Machine-learning estimates, not calculations

1. P63/mmc C(0001) on P63/mcm Zr5Al3C(0001): surrogate r2SCAN+rVV10 work of separation 1.1 J m⁻²
2. HfC (100) covered by Nb (100): surrogate r2SCAN+rVV10 work of separation 4.5 J m⁻²
3. ZnTe (111)B covered by Al₅C₃N (0001): surrogate r2SCAN+rVV10 work of separation 0.5 J m⁻²
4. PrOBr (001) covered by NiSb₂ (101): surrogate r2SCAN+rVV10 (remark: this method failed a lab check: work of separation) work of separation 0.2 J m⁻²
5. Pm-3m TbHg(100) on P-6m2 ZrTe(10-10): surrogate r2SCAN+rVV10 work of separation 1.8 J m⁻²
6. Be (0001)/Li-terminated LiAlO₂ (101) interface: surrogate r2SCAN+rVV10 (remark: this method failed a lab check: a work of adhesion's change between two substrates) work of separation 0.7 J m⁻²
7. AgSbF₆ (100) covered by NbC (100): surrogate r2SCAN+rVV10 (remark: this method failed a lab check: work of separation) work of separation 1.2 J m⁻²
8. Mg₂Ge (111) covered by Ag (111): surrogate r2SCAN+rVV10 (remark: this method failed a lab check: work of separation) work of separation 1.2 J m⁻²
9. W₂B (001) covered by Pd₄Se (110): surrogate r2SCAN+rVV10 work of separation 5.1 J m⁻²
10. Ca (111)/TiSi (110) interface: surrogate r2SCAN+rVV10 (remark: this method has passed no lab check, and failed one on pairs that react) work of separation 1.9 J m⁻²
11. Ca₃PN (110) covered by WS₂ (0001): surrogate r2SCAN+rVV10 work of separation 0.7 J m⁻²
12. I-4 Ni3P(110) on Pm-3n Nb3Ge(111): surrogate r2SCAN+rVV10 work of separation 3.7 J m⁻²
13. TaN (101̄0) (P6̄m2) covered by PrH₂ (111): surrogate r2SCAN+rVV10 work of separation 2.2 J m⁻²
14. Nb₂O₅ (100) covered by Nb₅Si₃ (101): surrogate r2SCAN+rVV10 (remark: this method failed a lab check: work of separation) work of separation 2.5 J m⁻²
15. Ag(001) on Ca-ended CaSnO3(010) (orthorhombic perovskite structure): surrogate r2SCAN+rVV10 (remark: this method failed a lab check: a work of adhesion's change between two substrates) work of separation 0.8 J m⁻²
16. R-3m PdCoO2(0001) on Pm-3n Nb3Te(111): surrogate r2SCAN+rVV10 work of separation 4.8 J m⁻²